Estimated by a model fitted to DFT

We ran surrogate hybrid DFT (HSE06) on a nitrogen-site vacancy complexed with a tungsten atom occupying a boron lattice site in h-boron nitride (remark: shallow levels aren't counted) and found that its trap level E$_{t}$ − E$_{v}$ (3+/2+) is 0.14 eV.

When a magnesium atom occupying a zinc lattice site complexed with a carbon atom occupying an oxygen lattice site in zincite (zinc oxide) is calculated with ML-estimated hybrid DFT (HSE06), the E$_{b}$ for Fermi energy at the conduction band edge (> 0 is attractive) is -0.26 eV.